Rough figures, taken from calculations and perturbed at random

{"compound": "silicon (Si)", "system": "Ge–Ni complex (Ge(Si)–Ni(i))", "method": "approximate HSE06 hybrid DFT", "remark": "Ge_Si–Ni_i(0) is lower with its parts further apart", "complex binding energy (isolated defects minus complex) for neutral pair from neutral constituents [eV]": 0.48}
{"compound": "cassiterite (tin dioxide)", "system": "Zn–H complex (Zn(Sn)–H(i))", "method": "approximate HSE06 hybrid DFT", "complex binding energy (isolated defects minus complex) for neutral pair from neutral constituents [eV]": 2.94}
{"compound": "monoclinic ZrO2", "space_group": "P21/c", "system": "Ga on Zr's site next to Mg on Zr's site", "method": "approximate HSE06 hybrid DFT", "remark": "the host may rearrange around Ga_Zr–Mg_Zr(0)", "complex binding energy (isolated defects minus complex) for neutral pair from neutral constituents [eV]": 1.04}
{"compound": "hexagonal lanthanum oxide", "space_group": "P-3m1", "system": "Zr–O complex (Zr(La)–O(i))", "method": "approximate HSE06 hybrid DFT", "complex binding energy (isolated defects minus complex) for Zr(La) (q = +1) + O(i) (q = +1) -> (Zr(La)-O(i)) (q = +2) [eV]": 0.33}
{"compound": "gallium nitride (GaN)", "system": "Li–Si complex (Li(Ga)–Si(Ga))", "method": "approximate HSE06 hybrid DFT", "complex binding energy (isolated defects minus complex) for Li(Ga) (q = -1) + Si(Ga) (q = +1) -> (Li(Ga)-Si(Ga)) (q = 0) [eV]": 0.74}
{"compound": "quartz (silica)", "space_group": "P3221", "system": "B–Hf complex (B(Si)–Hf(Si))", "method": "approximate HSE06 hybrid DFT", "complex binding energy (isolated defects minus complex) for neutral pair from neutral constituents [eV]": 0.92}
{"compound": "tetragonal SrTiO3", "space_group": "I4/mcm", "system": "Nb on Ti's site next to Sc on Ti's site", "method": "approximate HSE06 hybrid DFT", "remark": "sensitive to the host's soft mode; the perfect host can distort, which the reference lacks", "complex binding energy (isolated defects minus complex) for neutral pair from neutral constituents [eV]": 3.06}
{"compound": "alpha-SnO", "space_group": "P4/nmm", "system": "Ga on Sn's site next to Na on Sn's site", "method": "approximate HSE06 hybrid DFT", "complex binding energy (isolated defects minus complex) for Ga(Sn) (q = +1) + Na(Sn) (q = -1) -> (Ga(Sn)-Na(Sn)) (q = 0) [eV]": -0.05}
{"compound": "4H-silicon carbide", "space_group": "P63mc", "system": "C–vacancy complex (C(Si)–V(Si))", "method": "approximate HSE06 hybrid DFT", "remark": "C_Si–v_Si can rearrange into a lower defect; v_Si can rearrange into a lower defect", "complex binding energy (isolated defects minus complex) for C(Si) (q = 0) + V(Si) (q = -1) -> (C(Si)-V(Si)) (q = -1) [eV]": 0.61}
{"compound": "MgO", "space_group": "Fm-3m", "system": "Ga on Mg's site next to Na on Mg's site", "method": "approximate HSE06 hybrid DFT", "complex binding energy (isolated defects minus complex) for neutral pair from neutral constituents [eV]": 6.35}
{"compound": "hafnon (hafnium silicate)", "system": "N–H complex (N(O)–H(i))", "method": "approximate HSE06 hybrid DFT", "complex binding energy (isolated defects minus complex) for N(O) (q = +1) + H(i) (q = +1) -> (N(O)-H(i)) (q = +2) [eV]": -0.38}
{"compound": "HfO2", "space_group": "Pca21", "system": "Sr on Hf's site next to Ta on Hf's site", "method": "approximate HSE06 hybrid DFT", "remark": "some electrons of Sr_Hf–Ta_Hf(-6) may be the host's own; Sr_Hf–Ta_Hf(-6) may not be converged; some electrons of Ta_Hf(-4) may be the host's own", "complex binding energy (isolated defects minus complex) for Sr(Hf) (q = -2) + Ta(Hf) (q = -4) -> (Sr(Hf)-Ta(Hf)) (q = -6) [eV]": -0.77}
{"compound": "rhombohedral LaAlO3", "space_group": "R-3c", "system": "Ca on La's site next to a vacancy of O", "method": "approximate HSE06 hybrid DFT", "complex binding energy (isolated defects minus complex) for Ca(La) (q = -1) + V(O) (q = +2) -> (Ca(La)-V(O)) (q = +1) [eV]": 0.05}
{"compound": "zinc-blende Si0.5Ge0.5", "system": "F–O complex (F(i)–O(i)), an ordered alloy", "method": "approximate HSE06 hybrid DFT", "remark": "F_i can rearrange into a lower defect", "complex binding energy (isolated defects minus complex) for neutral pair from neutral constituents [eV]": 0.73}
{"compound": "cuprite cuprous oxide", "system": "Na–vacancy complex (Na(Cu)–V(O))", "method": "approximate HSE06 hybrid DFT", "complex binding energy (isolated defects minus complex) for Fermi energy at the conduction band edge [eV]": -0.26}
{"compound": "fluorite calcium fluoride", "system": "Na–vacancy complex (Na(Ca)–V(Ca))", "method": "approximate HSE06 hybrid DFT", "remark": "Na_Ca–v_Ca(-3) may not be converged", "complex binding energy (isolated defects minus complex) for Na(Ca) (q = -1) + V(Ca) (q = -2) -> (Na(Ca)-V(Ca)) (q = -3) [eV]": -1.04}